ML estimates (not simulated directly)

PaAc3Cs3S8 in R-3m, #166 by ML-r2SCAN+rVV10 (remark: without LO-TO splitting) → highest phonon wavenumber at q = 0 (without LO–TO splitting) 270 cm⁻¹
Nb2Zr2Sn4O13 in P1, #1 by ML-r2SCAN (remark: without LO-TO splitting) → highest phonon wavenumber at q = 0 (without LO–TO splitting) 826 cm⁻¹
rooseveltite (BiAsO4) by ML-HSE06 (remark: without LO-TO splitting) → highest phonon wavenumber at q = 0 (without LO–TO splitting) 884 cm⁻¹
V3SiGeMo3 in Cmm2, #35 by ML-r2SCAN (remark: without LO-TO splitting) → highest phonon wavenumber at q = 0 (without LO–TO splitting) 384 cm⁻¹
Co11Sb2Te4 in Amm2, #38 by ML-r2SCAN (remark: without LO-TO splitting) → highest phonon wavenumber at q = 0 (without LO–TO splitting) 292 cm⁻¹
Al2Cu3YO6 in C2/m, #12 by ML-r2SCAN (remark: without LO-TO splitting) → highest phonon wavenumber at q = 0 (without LO–TO splitting) 771 cm⁻¹
BaCaSe2O8 in R-3, #148 by ML-r2SCAN+rVV10 (remark: without LO-TO splitting) → highest phonon wavenumber at q = 0 (without LO–TO splitting) 901 cm⁻¹
Cu3Si2P2O12 in P21/c, #14 by ML-r2SCAN (remark: without LO-TO splitting) → highest phonon wavenumber at q = 0 (without LO–TO splitting) 1246 cm⁻¹